Rough figures, taken from calculations and perturbed at random

[approximate HSE06] alpha-Al2O3 (R-3c), Mg on Al's site next to a vacancy of Al (remark: Mg_Al–v_Al(+2) can rearrange into a lower defect; the host may rearrange around Mg_Al–v_Al(+2); Mg_Al–v_Al(+1) can rearrange into a lower defect; the host may rearrange around Mg_Al–v_Al(+1); Mg_Al–v_Al can rearrange into a lower defect): (2+/+) double donor level above the valence band = 0.63 eV
[approximate r²SCAN] LiTaO3 (R3c), Ni migration by the interstitial mechanism, rhombohedral, charge +2, unpaired electrons: 2: energy barrier for migration within the (0 0 1) plane = 2.22 eV
[approximate HSE06] HfZrO₄ (Pc, #7), aluminum dopant on a hafnium site complexed with a tantalum dopant on a hafnium site, ordered arrangement of the alloy atoms (remark: some electrons of Al_Hf–Ta_Hf(-4) may be the host's own; Al_Hf–Ta_Hf(-4) may not be converged; some electrons of Ta_Hf(-3) may be the host's own): pair binding energy for Al_{Hf}′ + Ta_{Hf}′′′ → (Al_{Hf}-Ta_{Hf})′′′′ (positive = bound) = -0.28 eV
[approximate HSE06] antiferrodistortive SrTiO₃, fluorine dopant on an oxygen site complexed with an oxygen monovacancy (remark: sensitive to the host's soft mode; the perfect host can distort, which the reference lacks): pair binding energy for neutral defects (positive = bound) = 0.43 eV
[approximate HSE06] monoclinic ZrO2 (P21/c), La on Zr's site next to Sr on Zr's site (remark: the host may rearrange around La_Zr–Sr_Zr(-1); the host may rearrange around Sr_Zr(0)): pair binding energy for La_{Zr}′ + Sr_{Zr}× → (La_{Zr}-Sr_{Zr})′ (positive = bound) = 0.86 eV
[approximate HSE06] bixbyite Y₂O₃, interstitial manganese (Mnᵢ) diffusion, +2 charge state, unpaired electrons: 5: energy barrier for three-dimensional migration = 0.6 eV
[approximate HSE06] zinc-blende InP, vacancy-assisted diffusion of substitutional nitrogen on phosphorus sites, -1 charge state: energy barrier for three-dimensional migration = 1.49 eV
[approximate HSE06] α-quartz GeO2 (P3121), N on O's site next to a vacancy of O (remark: N_O–v_O(+2) has rearranged away from the named sites; a lower state of N_O–v_O(+2) may be missing): pair binding energy for N_{O}× + V_{O}•• → (N_{O}-V_{O})•• (positive = bound) = 0.61 eV
[approximate HSE06] β-Ga2O3 (C2/m), Li on Ga's site next to Li on Ga's site: pair binding energy for Li_{Ga}′′ + Li_{Ga}′ → (Li_{Ga}-Li_{Ga})′′′ (positive = bound) = 0.16 eV
[approximate HSE06] c-Si, substitutional boron impurity complexed with the cobalt interstitial: pair binding energy for Fermi energy at the conduction band edge (positive = bound) = 0.08 eV
[approximate HSE06] orthorhombic YF₃, interstitial chromium (Crᵢ) diffusion, neutral, unpaired electrons: 4: energy barrier for migration along [0 1 0] = 0.32 eV
[approximate HSE06] wurtzite BeO, boron dopant on a beryllium site complexed with an oxygen monovacancy (remark: B_Be–v_O(-5) can rearrange into a lower defect; B_Be–v_O(-5) is lower with its parts further apart; some electrons of B_Be–v_O(-5) may be the host's own; B_Be–v_O(-5) may not be converged; B_Be–v_O can rearrange into a lower defect): pair binding energy for B_{Be}′′′ + V_{O}′′ → (B_{Be}-V_{O})′′′′′ (positive = bound) = 0.78 eV
[approximate HSE06] ferroelectric orthorhombic HfO₂, lanthanum dopant on a hafnium site complexed with a silicon dopant on a hafnium site (remark: the host may rearrange around La_Hf–Si_Hf(+2); the host may rearrange around La_Hf(+1)): pair binding energy for La_{Hf}• + Si_{Hf}• → (La_{Hf}-Si_{Hf})•• (positive = bound) = 0.77 eV
[approximate HSE06] zinc-blende SiC, oxygen dopant on a carbon site: (2+/+) double donor level below the conduction band = 0.66 eV
[approximate r²SCAN] TiO2 (P42/mnm), Be migration by the interstitial mechanism, rutile, charge +2: energy barrier for migration along [0 0 1] = 0.03 eV
[approximate r²SCAN] zinc-blende BAs, interstitial beryllium (Beᵢ) diffusion, +2 charge state: energy barrier for three-dimensional migration = 1.24 eV
[approximate HSE06] zinc-blende GaSb (F-43m), Zn on Ga's site next to a vacancy of Ga (remark: the host may rearrange around Zn_Ga–v_Ga(0)): pair binding energy for neutral defects (positive = bound) = 0.31 eV
[approximate HSE06] 2H-WS₂ (P6₃/mmc, #194), sulfur monovacancy complexed with the hydrogen interstitial: pair binding energy for V_{S}× + Hᵢ• → (V_{S}-Hᵢ)• (positive = bound) = 1.41 eV
[approximate HSE06] zinc-blende CdTe (F4̄3m, #216), sodium dopant on a cadmium site complexed with a tellurium monovacancy: pair binding energy for Na_{Cd}′ + V_{Te}•• → (Na_{Cd}-V_{Te})• (positive = bound) = 0.67 eV
[approximate HSE06] rhombohedral LaAlO₃, interstitial chlorine (Clᵢ) diffusion, -1 charge state (remark: The lowest form's or the saddle's largest moves, in the smaller cell and then in HSE06, add up to over 0.8 Å, so HSE06's value is less sure): energy barrier for three-dimensional migration = 0.56 eV
[approximate HSE06] MoS2 (P63/mmc), Ru migration by the interstitial mechanism, bulk 2H, charge 0 (remark: At the highest saddle the closed shell isn't the lowest electronic state; If the spin changes on the way, to 2 unpaired electrons, the barrier in r2SCAN could be as low as 0.87 eV; If the spin changes on the way, to 2 unpaired electrons, the barrier in HSE06 could be as low as 0.78 eV): energy barrier for migration within the (0 0 1) plane = 1.87 eV
[approximate HSE06] CaF₂ (Fm3̄m, #225), yttrium dopant on a calcium site complexed with a fluorine monovacancy (remark: at or just beyond a band edge in HSE06): (-/2-) double acceptor level above the valence band = 9.24 eV
[approximate HSE06] wurtzite GaN (P63mc), F on N's site next to F on N's site: (2+/0) transition level below the conduction band = 0.31 eV
[approximate HSE06] zinc-blende GaP, interstitial ruthenium (Ruᵢ) diffusion, +2 charge state (remark: At the highest saddle the closed shell isn't the lowest electronic state; If the spin changes on the way, to 2 unpaired electrons, the barrier in r2SCAN in the smaller cell could be as low as 1.57 eV): energy barrier for three-dimensional migration = 1.76 eV
[approximate HSE06] alpha-quartz SiO₂, aluminum dopant on a silicon site complexed with the copper interstitial (remark: the host may rearrange around Al_Si–Cu_i(-2); the host may rearrange around Cu_i(-1)): pair binding energy for Al_{Si}′ + Cuᵢ′ → (Al_{Si}-Cuᵢ)′′ (positive = bound) = -0.09 eV
[approximate HSE06] bixbyite Sc₂O₃, interstitial arsenic (Asᵢ) diffusion, -1 charge state: energy barrier for three-dimensional migration = 1.23 eV
[approximate r²SCAN] diamond-cubic Ge, vacancy-assisted diffusion of substitutional nitrogen on germanium sites, -2 charge state, unpaired electrons: 1 (remark: The search reached its limit of time before it had tried every likely hop, so a lower path is likelier than usual; r2SCAN's barrier changed by +0.30 eV from the smaller supercell to the larger, so it may not be converged in the cell's size; At the lowest form or the saddle a carrier is only weakly bound, and spreads over much of the supercell): energy barrier for three-dimensional migration = 2.44 eV
[approximate HSE06] sinoite (Si₂N₂O), oxygen-on-nitrogen antisite defect complexed with an oxygen-on-nitrogen antisite defect (remark: the host may rearrange around O_N–O_N(0)): pair binding energy for Fermi energy at mid-gap (positive = bound) = -0.47 eV
[approximate HSE06] C (Fd-3m), Fe migration by the interstitial mechanism, diamond-cubic, charge +1, unpaired electrons: 1: energy barrier for three-dimensional migration = 1.35 eV
[approximate HSE06] A-type La₂O₃, oxygen monovacancy complexed with the hydrogen interstitial (remark: the atom fills the vacancy): (3+/+) transition level above the valence band = 2.72 eV
[approximate HSE06] ZB GaAs, arsenic-on-gallium antisite defect complexed with a gallium monovacancy (remark: As_Ga–v_Ga can rearrange into a lower defect): (0/-) acceptor level above the valence band = -0.23 eV
[approximate r²SCAN] rhombohedral YOF, interstitial silicon (Siᵢ) diffusion, +4 charge state (remark: In r2SCAN a form with the displaced host atom further from the guest, or the host further rearranged, lies up to 0.3 eV below the lowest compact form; In r2SCAN the search met a form with two or more host atoms on other elements' sites, 2.6 eV under the path's top; The r2SCAN search in 96 sites also met a path whose top is at only about 1.6 eV; The lowest form's or the saddle's largest moves, in the smaller cell and then in HSE06, add up to over 0.8 Å, so HSE06's value is less sure): energy barrier for migration within the (0 0 1) plane = 2.34 eV